Surrogate-model predictions

ML-hybrid DFT (HSE06) predicts that vanadium at an interstitial site next to B at the Ge position in zincblende SiGe (modeled as an ordered alloy) has a binding energy (positive if they attract) (Fermi level at mid-gap) of 0.58 eV.

ML-estimated HSE06 predicts that the 1NN complex of the O-on-Si substitution with Al substituting for Si in 3C-SiC (remark: shallow levels aren't counted) has an energy of the +1/0 transition above the valence band top of 1.21 eV.